Machine-learning estimates, not calculations

ZnS (space group F-43m), N migration by the vacancy mechanism, zinc-blende, on S's site, paired with a vacancy of S, charge +1; ML-predicted r2SCAN meta-GGA; migration barrier 2.02 eV
Cu2O (cuprous oxide) (space group Pn-3m), Br interstitial migration, cuprite, singly positive; surrogate r2SCAN meta-GGA; migration barrier 0.35 eV